Compound & Space group & Case & Functional & Ionization energy [eV] \\
\hline
Ta$_{3}$S$_{7}$F & Cmmm & (131) slab, from the bulk band edges & ML-r2SCAN & 6.15 \\